Approximate values from a learned model (not calculations).

We ran ML-r2SCAN+U on AlCo$_{8}$InO$_{13}$ (R3, No. 146) and found that its hole mass (in the ab plane) is 8.0 m_e.
We ran ML-DFT-r2SCAN on the (001) surface of Tb3MnB7 (Cmcm) and found that its tensile surface stress averaged over directions is 2.47 N/m.
When Ge$_{4}$Si$_{2}$Zr$_{3}$ (C2/m, No. 12) is calculated with ML-DFT-r2SCAN, the interband ε2 (2 eV) is 25.6.
We ran ML-HSE06 with spin–orbit coupling on the In$_{0.8125}$Ga$_{0.1875}$As$_{0.375}$P$_{0.625}$/In$_{0.375}$Al$_{0.625}$As$_{0.25}$Sb$_{0.75}$ interface (substrate: InP(001)) and found that its predicted first layer's gap is 1.03 eV.